Approximate values: calculated results with some random noise added.

For a system consisting of Ti alloyed with Br (T = 750 K), the approximate r2SCAN minimum segregation energy is about -1.03 eV.
Next is Zr in Ti at 550 K, where approximate r2SCAN puts the minimum segregation energy at about -0.06 eV.
Note on Co alloyed with Rh (T = 700 K): minimum segregation energy with approximate r2SCAN is about -0.94 eV.
The approximate r2SCAN number for the minimum segregation energy of Co alloyed with C (T = 750 K) is about -1.1 eV.
Result for F in Mo at 600 K, approximate r2SCAN level, minimum segregation energy: about -3.11 eV.
Turning to Y in Mo at 550 K, the approximate r2SCAN minimum segregation energy amounts to -2.07 eV.
Next is Ru alloyed with H (T = 850 K), where approximate r2SCAN puts the minimum segregation energy at -0.25 eV.
With approximate r2SCAN, the minimum segregation energy for Al alloyed with Sb (T = 400 K) is about -1.08 eV.
For reference, the approximate r2SCAN minimum segregation energy for Ru alloyed with S (T = 650 K) is -1.99 eV.
Using approximate r2SCAN, we find that the minimum segregation energy for Cu alloyed with P (T = 500 K) is -0.65 eV.
System: W alloyed with Pt (T = 800 K); functional: approximate r2SCAN; minimum segregation energy: -1.97 eV.
